Estimated by a model fitted to DFT

ML-estimated r²SCAN+rVV10 run on Pm-3n Nb3Pt(111) on P63/mmc Mg(10-10) finished: ideal work of separation (W_sep) = 2.7 J m⁻²
ML-estimated r²SCAN+rVV10 run on Tl(0001) on BaWO4(101) (scheelite structure) (remark: this method failed a lab check: a work of adhesion's change between two substrates) finished: separation work = 0.4 J m⁻²
ML-estimated r²SCAN+rVV10 run on hexagonal LiPd(0001) covered by cubic Li(110) finished: ideal work of separation (W_sep) = 2.5 J m⁻²
ML-estimated r²SCAN+rVV10 run on hexagonal Sr(0001) covered by cubic YAg(110) finished: ideal work of separation (W_sep) = 1.3 J m⁻²
ML-estimated r²SCAN+rVV10 run on Im-3m K(100) on Pm-3m TmMg(100) finished: ideal work of separation (W_sep) = 0.7 J m⁻²
ML-estimated r²SCAN+rVV10 run on cubic Cu2O(110) covered by cubic SnF3(100) finished: ideal work of separation (W_sep) = 0.5 J m⁻²
ML-estimated r²SCAN+rVV10 run on R-3c Ti2O3(0001) on R-3c CaCO3(0001) (remark: this method failed a lab check: work of separation) finished: ideal work of separation (W_sep) = 1.3 J m⁻²
ML-estimated r²SCAN+rVV10 run on hexagonal YSF(0001) covered by cubic Pb(111) (remark: this method failed a lab check: work of separation) finished: ideal work of separation (W_sep) = 0.4 J m⁻²
ML-estimated r²SCAN+rVV10 run on P42/mnm IrO2(100) on F-43m GaP(110) (remark: this method failed a lab check: work of separation) finished: ideal work of separation (W_sep) = 2 J m⁻²
ML-estimated r²SCAN+rVV10 run on monoclinic SrGa4O7(100) covered by monoclinic TaSb2(20-1) (remark: this method failed a lab check: work of separation) finished: ideal work of separation (W_sep) = 1.1 J m⁻²
ML-estimated r²SCAN+rVV10 run on rhombohedral RbTmS2(0001) covered by orthorhombic YGe3(001) (remark: this method failed a lab check: work of separation) finished: ideal work of separation (W_sep) = 0.3 J m⁻²
ML-estimated r²SCAN+rVV10 run on cubic NiAl(110) covered by cubic PdAs2(100) finished: ideal work of separation (W_sep) = 1.9 J m⁻²
ML-estimated r²SCAN+rVV10 run on cubic GeTe(110) covered by orthorhombic Rh2O3(010) finished: ideal work of separation (W_sep) = 1.3 J m⁻²
ML-estimated r²SCAN+rVV10 run on Pm-3m LiTl(111) on R-3m Sb(0001) finished: ideal work of separation (W_sep) = 0.7 J m⁻²
ML-estimated r²SCAN+rVV10 run on Fd-3m La2Zr2O7(110) on Pnma GdAlO3(100) finished: ideal work of separation (W_sep) = 1.2 J m⁻²
ML-estimated r²SCAN+rVV10 run on tetragonal NiF2(110) covered by cubic FeRh(110) (remark: this method failed a lab check: work of separation) finished: ideal work of separation (W_sep) = 0.9 J m⁻²
ML-estimated r²SCAN+rVV10 run on cubic BaZrO3(110) covered by orthorhombic ThS2(100) finished: ideal work of separation (W_sep) = 1.1 J m⁻²
ML-estimated r²SCAN+rVV10 run on rhombohedral BiFeO3(11-20) covered by tetragonal Sm2O2Te(103) finished: ideal work of separation (W_sep) = 1.4 J m⁻²
ML-estimated r²SCAN+rVV10 run on hexagonal HfB2(11-20) covered by tetragonal Mo2B(001) finished: ideal work of separation (W_sep) = 5 J m⁻²
ML-estimated r²SCAN+rVV10 run on Na(110) in contact with Ni2Si(100) (remark: this method has passed no lab check, and failed one on pairs that react) finished: separation work = 1.6 J m⁻²
ML-estimated r²SCAN+rVV10 run on cubic Nb3Au(100) covered by cubic LiGa(111) finished: ideal work of separation (W_sep) = 2.3 J m⁻²
ML-estimated r²SCAN+rVV10 run on R-3m Sr2NBr(0001) on Fm-3m LiF(100) finished: ideal work of separation (W_sep) = 0.1 J m⁻²
ML-estimated r²SCAN+rVV10 run on tetragonal Pb2ZrTiO6(110) [perovskite (100)] covered by cubic Rb2O(111) finished: ideal work of separation (W_sep) = 1.3 J m⁻²
ML-estimated r²SCAN+rVV10 run on Pa-3 RuTe2(100) on F-43m AgI(100) finished: ideal work of separation (W_sep) = 0.8 J m⁻²